Estimates from a network trained on simulations for known or invented materials:

Calculations on a Sr₂TiO₄(001)/TiCoSb(100) stack with ML-r2SCAN+rVV10 with HSE06 band edges yield a valence offset (film less substrate) of -2.16 eV.
With ML-r2SCAN+rVV10 with HSE06 band edges, we obtain for a XeIF₇(001)/Sr₄As₂O(001) stack a valence offset (film less substrate) of -3.15 eV.
Calculations on I4/mmm Ba2ZrO4(110) on Pa-3 FeS2(100) with ML-r2SCAN+rVV10 with HSE06 band edges yield a valence offset (film less substrate) of -0.96 eV.
With ML-r2SCAN+rVV10 with HSE06 band edges, we obtain for a ScAlN₂(010) [wurtzite (10-10)]/Ba₂CaWO₆(001) stack a valence offset (film less substrate) of 1.92 eV.
With ML-r2SCAN+rVV10 with HSE06 band edges, we obtain for a LiCl(100)/SrBi₂Ta₂O₉(100) stack a valence offset (film less substrate) of -0.08 eV.
Calculations on a LiH(100)/Sr₂TiO₄(001) stack with ML-r2SCAN+rVV10 with HSE06 band edges yield a valence offset (film less substrate) of 1.10 eV.
Calculations on a SnO₂(110)/YFeO₃(100) stack with ML-r2SCAN+rVV10 with HSE06 band edges yield a valence offset (film less substrate) of -0.59 eV.
With ML-r2SCAN+rVV10 with HSE06 band edges, we obtain for R-3c AlF3(01-12) on R-3m NaInSe2(01-12), fit 2 a valence offset (film less substrate) of -5.62 eV.
With ML-r2SCAN+rVV10 with HSE06 band edges, we obtain for a CrSBr(001)/tetragonal BaTiO₃(100) stack, coincidence cell 2 a valence offset (film less substrate) of -0.19 eV.
With ML-r2SCAN+rVV10 with HSE06 band edges, we obtain for a ZnAl₂O₄(111)/Bi₂GeTe₄(0001) stack a valence offset (film less substrate) of -1.18 eV.
With ML-r2SCAN+rVV10 with HSE06 band edges, we obtain for a TiO₂(110) [P4₂/mnm]/Sb₂Te₂Se(0001) stack a valence offset (film less substrate) of -2.93 eV.
Calculations on Fm-3m PbSe(100) on R-3m Sr3V2O8(0001) with ML-r2SCAN+rVV10 with HSE06 band edges yield a valence offset (film less substrate) of 2.84 eV.